However they are worded, all statements below give machine-learned estimates of the named method's results, not calculations or measurements. Some random noise has been added.

With ML-estimated r2SCAN, the relaxed work of separation for Bi(0001) deposited over an amount of B equivalent to 1.57 ML on Ta-ended TaB2(0001) (aluminium diboride structure) (remark: not checked against measurements) is about 1.33 J/m2.
Our ML-estimated HSE06 estimate of the capture energy (drop in energy on adding one neutral interstitial to the neutral cluster) for the Co interstitial attached to the C4V cluster in Ge is 1.8 eV.
For a vacancy decorated with one Te and one Sn on adjacent substitutional sites in germanium (remark: all defects neutral), the total vacancy-dopant binding energy at the ML-estimated HSE06 level of theory is 3.1 eV.
For a single Pd interstitial immediately neighbouring As occupying one Si site in Si3N4, the association energy (energy released on pairing, with all species neutral) expected from ML-estimated HSE06 is about 1.80 eV.
Estimated neutral-state binding energy for a defect pair in anatase TiO2 with interstitial Nb next to the C-on-Ti substitution (ML-estimated HSE06): 2.20 eV.
Q: What is the ML-estimated r2SCAN bulk-to-interface transfer energy (dopant energy at the best interface site minus that in the semiconductor) for the Bi-on-Si substitution at the interface that Si(001) forms with EuSi2 (remark: an idealized interface)? A: -1.5 eV.
